Estimates, from a fitted model

The ML-estimated band gap of Cd$_{1.5}$Zn$_{0.5}$Os$_{2}$O$_{7}$ is generally given as 0.73 eV.
The ML-estimated band gap of Cd1 K1 P1 is generally given as 0.76 eV.
The ML-estimated band gap of ZnSe0.08Te0.92 is generally given as 2.20 eV.
The ML-estimated band gap of KAuCl3.94Br0.06 is generally given as 2.27 eV.
The ML-estimated band gap of C$_{14}$H$_{4}$F$_{5}$Fe$_{2}$ is generally given as 3.46 eV.
The ML-estimated band gap of Al1 In3 S6 is generally given as 2.42 eV.
The ML-estimated band gap of Cu$_{2}$GeSe$_{2.2}$S$_{0.8}$ is generally given as 1.05 eV.
The ML-estimated band gap of Lu$_{0.784}$Sc$_{0.196}$Bi$_{0.02}$P$_{0.2}$V$_{0.8}$O$_{4}$ is generally given as 3.39 eV.